Estimated by a model fitted to DFT

[surrogate HSE06] rock-salt MgO, Mn on Mg's site next to Sc on Mg's site: binding energy (attraction positive) for Mn_Mg(+2) + Sc_Mg(+1) → Mn_Mg–Sc_Mg(+3) = -0.78 eV